Approximate values from a learned model for real and hypothetical materials (not calculations):

| Compound | Symmetry | Functional | Result |
|---|---|---|---|
| Cs₃Tl₂FeCl₁₂ | P-1 | ML-HSE06 | high-frequency dielectric constant ε_∞ 3.2 |
| Cs₄Hf₂Mg₆S₁₃ | Ibam | ML-HSE06 | high-frequency dielectric constant ε_∞ 3.8 |
| mcconnellite (CuCrO₂) | - | ML-HSE06 | high-frequency dielectric constant ε_∞ 5.6 |
| Bi₂SrZrO₆ | P2₁/c | ML-r²SCANh | high-frequency dielectric constant ε_∞ 5.0 |
| AgCu2TaTe4 | P-42m | ML-HSE06 | high-frequency dielectric constant ε_∞ 7.3 |
| K3Si9Sb3MoS17 | P-1 | ML-r²SCAN | r2SCAN electronic dielectric constant 5.5 |
| Y₃AsSe₆ | Cmc2₁ | ML-r²SCAN | r2SCAN electronic dielectric constant 8 |
| MgTiIn₃GaO₉ | P2₁/m | ML-HSE06 | high-frequency dielectric constant ε_∞ 4.1 |